Ra₂ZnWO₆ (Fm3̄m, #225) by ML-r2SCAN => Pugh's ductility index (B/G) 2.35
BaLa₂O₄ (Cmcm, #63) by ML-r2SCAN => below-bandgap Fresnel reflectance 0.114
SrRuIrO₆ (P312, #149) by ML-r2SCAN and HSE06 => longitudinal e_max 0.19 C/m2
olivine-type Mg₂SiSe₄ by ML-r2SCAN+U shifted to the HSE06 gap => predicted onset–gap separation (E_onset − E_gap) 0.504 eV